Task: estimate the ML-r2SCAN+D3 result for amorphous Ge12Ga5Se68S15 (remark: a learned potential made the glass).
Answer: formation energy E_f -0.09 eV atom⁻¹

Task: estimate the ML-r2SCAN meta-GGA result for amorphous Si-La-O-N (cation ratio Si:La = 70:30, N/(N+O) = 0.18) (remark: a learned potential made the glass).
Answer: formation energy E_f -2.80 eV atom⁻¹

Q: What does ML-r2SCAN meta-GGA give for amorphous MgSrScSiOx (Mg:Sr:Sc:Si = 54:29:11:6) (remark: a learned potential made the glass)?
A: The formation energy E_f is -2.96 eV atom⁻¹.

Q: What does ML-r2SCAN+D3 give for amorphous Ta–Sb–Se (16 at.% Ta, 11 at.% Sb and 73 at.% Se) (remark: a learned potential made the glass)?
A: The formation energy E_f is -0.39 eV atom⁻¹.

Q: What does ML-r2SCAN meta-GGA give for amorphous LaSiScOx (La:Si:Sc = 62:31:7) (remark: a learned potential made the glass)?
A: The formation energy E_f is -3.47 eV atom⁻¹.

Q: What does ML-r2SCAN meta-GGA give for amorphous Si59La36Ti5 oxide (remark: a learned potential made the glass)?
A: The formation energy E_f is -3.25 eV atom⁻¹.

Task: estimate the ML-r2SCAN+D3 result for amorphous Ga–Si–Te (7 at.% Ga, 13 at.% Si and 80 at.% Te) (remark: a learned potential made the glass).
Answer: formation energy E_f 0.01 eV atom⁻¹

Q: What does ML-r2SCAN meta-GGA give for amorphous Si-Al-Sr-O-N (cation ratio Si:Al:Sr = 69:22:9, N/(N+O) = 0.13) (remark: a learned potential made the glass)?
A: The formation energy E_f is -2.72 eV atom⁻¹.